Q: What does ML-r2SCAN+rVV10 with HSE06 band edges give for a film of LaMg(110) [Pm3̄m] on BAs(110) [F4̄3m] (remark: this method failed a lab check)?
A: The electron barrier height is 1.32 eV.

Q: What does ML-r2SCAN+rVV10 with HSE06 band edges give for a film of ScPd₃(110) [Pm3̄m] on CoF₂(110) [P4₂/mnm] (remark: this method failed a lab check)?
A: The electron barrier height is 2.43 eV.

Q: What does ML-r2SCAN+rVV10 with HSE06 band edges give for a film of Ti₃SiC₂(0001) [P6₃/mmc] on MoO₃(100) [Pnma] (remark: this method failed a lab check)?
A: The electron barrier height is 0.17 eV.

Task: estimate the ML-r2SCAN+rVV10 with HSE06 band edges result for P4/mmm CoPt(100) on F-43m BN(110) (remark: this method failed a lab check).
Answer: electron barrier height 3.05 eV

Task: estimate the ML-r2SCAN+rVV10 with HSE06 band edges result for a film of BaNb₄O₆(001) [P4/mmm] on CuGaTe₂(110) [I4̄2d] (remark: this method failed a lab check).
Answer: electron barrier height 0.67 eV

Q: What does ML-r2SCAN+rVV10 with HSE06 band edges give for a film of SrRuO₃(010) [Pnma] on Bi₂O₂Se(112) [I4/mmm], lattice match 2 (remark: this method failed a lab check)?
A: The electron barrier height is -0.32 eV.

Q: What does ML-r2SCAN+rVV10 with HSE06 band edges give for a film of Pt₂Te₃(0001) [R3̄m] on Sb₂S₃(100) [Pnma] (remark: this method failed a lab check)?
A: The electron barrier height is 0.63 eV.

Q: What does ML-r2SCAN+rVV10 with HSE06 band edges give for a film of Fe(110) [Im3̄m] on YCuO₂(112̄0) [P6₃/mmc] (remark: this method failed a lab check)?
A: The electron barrier height is 1.77 eV.

Q: What does ML-r2SCAN+rVV10 with HSE06 band edges give for a film of YRh₂(110) [Fd3̄m] on CdS(112̄0) [P6₃mc] (remark: this method failed a lab check)?
A: The electron barrier height is 0.10 eV.

Task: estimate the ML-r2SCAN+rVV10 with HSE06 band edges result for a film of RuO₂(101) [P4₂/mnm] on Ca₃SnO(110) [Pm3̄m] (remark: this method failed a lab check).
Answer: electron barrier height 0.79 eV

Task: estimate the ML-r2SCAN+rVV10 with HSE06 band edges result for Fm-3m NiSi2(111) on P-3m1 CaZn2As2(0001), fit 2 (remark: this method failed a lab check).
Answer: electron barrier height 0.90 eV

Task: estimate the ML-r2SCAN+rVV10 with HSE06 band edges result for a film of FeB(001) [Pnma] on HfO₂(101) [P4₂/nmc], lattice match 2 (remark: this method failed a lab check).
Answer: electron barrier height 2.50 eV

Task: estimate the ML-r2SCAN+rVV10 with HSE06 band edges result for a film of Al(110) [Fm3̄m] on Ba₂ZnAs₂(010) [Ibam], lattice match 2 (remark: this method failed a lab check).
Answer: electron barrier height 0.28 eV

Task: estimate the ML-r2SCAN+rVV10 with HSE06 band edges result for a film of ErMg(100) [Pm3̄m] on ZnCN₂(110) [I4̄2d] (remark: this method failed a lab check; 4f levels left out).
Answer: electron barrier height 1.75 eV

Q: What does ML-r2SCAN+rVV10 with HSE06 band edges give for R-3m Sb(0001) on Fm-3m SrO(100), fit 2 (remark: this method failed a lab check)?
A: The electron barrier height is 3.55 eV.

Task: estimate the ML-r2SCAN+rVV10 with HSE06 band edges result for a film of YGa₂(101̄1) [P6/mmm] on NaLuS₂(101̄4) [R3̄m] (remark: this method failed a lab check).
Answer: electron barrier height 0.71 eV

Task: estimate the ML-r2SCAN+rVV10 with HSE06 band edges result for a film of TiSb₂(112) [I4/mcm] on RbHoO₂(101̄4) [R3̄m] (remark: this method failed a lab check; 4f levels left out).
Answer: electron barrier height 1.87 eV

Q: What does ML-r2SCAN+rVV10 with HSE06 band edges give for a film of Ag(100) [Fm3̄m] on MoSe₂(0001) [P6₃/mmc] (remark: this method failed a lab check)?
A: The electron barrier height is 0.41 eV.

Task: estimate the ML-r2SCAN+rVV10 with HSE06 band edges result for P42/mnm RuO2(101) on P-3m1 TiS2(0001) (remark: this method failed a lab check).
Answer: electron barrier height 0.22 eV

Task: estimate the ML-r2SCAN+rVV10 with HSE06 band edges result for a film of FeNi(100) [P4/mmm] on KZnF₃(100) [Pm3̄m] (remark: this method failed a lab check).
Answer: electron barrier height 2.31 eV

Q: What does ML-r2SCAN+rVV10 with HSE06 band edges give for a film of YH₂(111) [Fm3̄m] on Y₂MoO₆(100) [C2/c] (remark: this method failed a lab check)?
A: The electron barrier height is 0.40 eV.

Q: What does ML-r2SCAN+rVV10 with HSE06 band edges give for a film of Pd₂B(110) [Pnnm] on AlN(112̄0) [P6₃mc], lattice match 2 (remark: this method failed a lab check)?
A: The electron barrier height is 3.13 eV.

Task: estimate the ML-r2SCAN+rVV10 with HSE06 band edges result for a film of Sb₂Te(0001) [P3̄m1] on CaSb₂O₆(101̄1) [P3̄1m] (remark: this method failed a lab check).
Answer: electron barrier height 1.03 eV

Q: What does ML-r2SCAN+rVV10 with HSE06 band edges give for a film of Mg(0001) [P6₃/mmc] on Y₂SiO₅(201̄) [C2/c] (remark: this method failed a lab check)?
A: The electron barrier height is 1.55 eV.

Task: estimate the ML-r2SCAN+rVV10 with HSE06 band edges result for Fm-3m Ag(100) on Cmc21 Ag2GeS3(110) (remark: this method failed a lab check).
Answer: electron barrier height 0.65 eV

Q: What does ML-r2SCAN+rVV10 with HSE06 band edges give for a film of CrB(010) [Cmcm] on ZrO₂(101) [P4₂/nmc], lattice match 3 (remark: this method failed a lab check)?
A: The electron barrier height is 1.77 eV.

Q: What does ML-r2SCAN+rVV10 with HSE06 band edges give for a film of W(110) [Im3̄m] on LaNbO₄(110) [C2/c] (remark: this method failed a lab check)?
A: The electron barrier height is 1.52 eV.

Q: What does ML-r2SCAN+rVV10 with HSE06 band edges give for a film of Pt₂Si₃(0001) [P6₃/mmc] on BeO(101̄0) [P6₃mc] (remark: this method failed a lab check)?
A: The electron barrier height is 4.85 eV.

Q: What does ML-r2SCAN+rVV10 with HSE06 band edges give for a film of Zr(101̄0) [P6₃/mmc] on LiI(111) [Fm3̄m] (remark: this method failed a lab check)?
A: The electron barrier height is 1.63 eV.

Task: estimate the ML-r2SCAN+rVV10 with HSE06 band edges result for a film of YSi₂(101̄1) [P6/mmm] on BaGeO₃(001) [P2₁2₁2₁] (remark: this method failed a lab check).
Answer: electron barrier height 0.63 eV

Q: What does ML-r2SCAN+rVV10 with HSE06 band edges give for a film of Ti₅Se₄(110) [I4/m] on TlInS₂(0001) [P6₃/mmc] (remark: this method failed a lab check)?
A: The electron barrier height is -0.07 eV.

Q: What does ML-r2SCAN+rVV10 with HSE06 band edges give for Pm-3m LaSn3(111) on I41/amd TiO2(112) (remark: this method failed a lab check)?
A: The electron barrier height is 0.18 eV.